* triclinic In2O(PO4) (space group #2): ML-DFT (r2SCAN) largest phonon frequency in the Brillouin zone 1124 cm-1
* tetragonal SmLaSi (space group #139): ML-DFT (r2SCAN) largest phonon frequency in the Brillouin zone 247 cm-1